Values estimated by a neural network for possibly hypothetical materials (not simulated directly).

Calculations on BaSnO3/Ba0.5Sr0.5ZrO3 on NdScO3(001) with an ML model of a dielectric-dependent hybrid + SOC (remark: this method failed a lab check) yield a valence band step from Ba0.5Sr0.5ZrO3 to BaSnO3 of -0.18 eV.

Calculations on SrZr0.25Sn0.75O3/NaTa0.5Sb0.5O3 on PbZr0.25Ti0.75O3(001) with an ML model of a dielectric-dependent hybrid + SOC (remark: this method failed a lab check) yield a valence band step from NaTa0.5Sb0.5O3 to SrZr0.25Sn0.75O3 of -0.10 eV.

With an ML model of a dielectric-dependent hybrid + SOC, we obtain for Sr0.5Ca0.5Zr0.25Ti0.75O3/KSb0.5Ta0.5O3 on a (001) La0.5Bi0.5LuO3 substrate (remark: this method failed a lab check) a valence band step from KTa0.5Sb0.5O3 to Sr0.5Ca0.5Zr0.25Ti0.75O3 of 0.49 eV.

With an ML model of a dielectric-dependent hybrid + SOC, we obtain for β-Ga1.25Al0.75O3/β-AlGa0.5In0.5O3 on a (−201) β-AlGaO3 substrate (remark: this method failed a lab check) a valence band step from β-AlIn0.5Ga0.5O3 to β-Al0.75Ga1.25O3 of -0.45 eV.

Calculations on K0.5Na0.5NbO3/PbHf0.25Ti0.75O3 on SrTiO3(001) with an ML model of a dielectric-dependent hybrid + SOC (remark: this method failed a lab check) yield a valence band step from PbHf0.25Ti0.75O3 to K0.5Na0.5NbO3 of -1.11 eV.

With an ML model of a dielectric-dependent hybrid + SOC, we obtain for Na0.5K0.5NbO3/KNb0.75Ta0.25O3 on a (001) SrHfO3 substrate (remark: this method failed a lab check) a valence band step from KTa0.25Nb0.75O3 to K0.5Na0.5NbO3 of 0.09 eV.

Calculations on SrSn0.5Hf0.5O3/CaSnO3 on a (001) KTa0.25Nb0.75O3 substrate with an ML model of a dielectric-dependent hybrid + SOC (remark: this method failed a lab check) yield a valence band step from CaSnO3 to SrHf0.5Sn0.5O3 of 0.09 eV.

With an ML model of a dielectric-dependent hybrid + SOC, we obtain for β-Al0.75Ga1.25O3/β-Al1.5In0.25Ga0.25O3 on β-Al0.25In0.25Ga1.5O3(001) (remark: this method failed a lab check) a valence band step from β-Al1.5In0.25Ga0.25O3 to β-Al0.75Ga1.25O3 of 0.26 eV.

Calculations on Pb0.5Sr0.5SnO3/Bi0.5La0.5InO3 on a (001) NdScO3 substrate with an ML model of a dielectric-dependent hybrid + SOC (remark: this method failed a lab check) yield a valence band step from La0.5Bi0.5InO3 to Sr0.5Pb0.5SnO3 of -0.27 eV.

With an ML model of a dielectric-dependent hybrid + SOC, we obtain for Ag0.5K0.5SbO3/PbHf0.5Zr0.5O3 on a (001) SrZr0.75Sn0.25O3 substrate (remark: this method failed a lab check) a valence band step from PbZr0.5Hf0.5O3 to K0.5Ag0.5SbO3 of -0.42 eV.

With an ML model of a dielectric-dependent hybrid + SOC, we obtain for BaSnO3/Sr0.5Ba0.5TiO3 on a (001) KNbO3 substrate (remark: this method failed a lab check) a valence band step from Ba0.5Sr0.5TiO3 to BaSnO3 of -0.87 eV.

With an ML model of a dielectric-dependent hybrid + SOC, we obtain for CaZrO3/BaTiO3 on a (001) LaAl0.5Sc0.5O3 substrate (remark: this method failed a lab check) a valence band step from BaTiO3 to CaZrO3 of -0.79 eV.